At the ML-r2SCAN meta-GGA level, BaCoGa (C2/m) shows a longitudinal acoustic velocity of 3.0 km s⁻¹.
According to ML-r2SCAN meta-GGA, C2GaSi2 (C2/m, #12) has a longitudinal acoustic velocity of 8.2 km s⁻¹.
At the ML-r2SCAN meta-GGA level, ScVP2 (P63/mmc, #194) shows a longitudinal acoustic velocity of 7.7 km s⁻¹.
At the ML-r2SCAN meta-GGA level, TiV2HgO (Pmmn, #59) shows a longitudinal acoustic velocity of 5.0 km s⁻¹.
According to ML-r2SCAN meta-GGA, Sr3Ag3SnMoRh8 (P4/nmm, #129) has a longitudinal acoustic velocity of 4.3 km s⁻¹.
At the ML-r2SCAN meta-GGA level, Ir3Ag (P4/mmm, #123) shows a longitudinal acoustic velocity of 4.8 km s⁻¹.
At the ML-r2SCAN meta-GGA level, Ag4Cd3Sn (Pmma, #51) shows a longitudinal acoustic velocity of 3.4 km s⁻¹.
At the ML-r2SCAN meta-GGA level, AgPbInF6 (P42nm, #102) shows a longitudinal acoustic velocity of 3.5 km s⁻¹.
At the ML-r2SCAN meta-GGA level, RuCr2Pt (I-4m2, #119) shows a longitudinal acoustic velocity of 5.3 km s⁻¹.
According to ML-r2SCAN+U, Li7Ti5O12 (P1, #1) has a longitudinal acoustic velocity of 7.8 km s⁻¹.
At the ML-r2SCAN meta-GGA level, NaInCu6 (P4/mmm) shows a longitudinal acoustic velocity of 4.1 km s⁻¹.
According to ML-r2SCAN+rVV10, Ra3As2 (P-3m1, #164) has a longitudinal acoustic velocity of 2.7 km s⁻¹.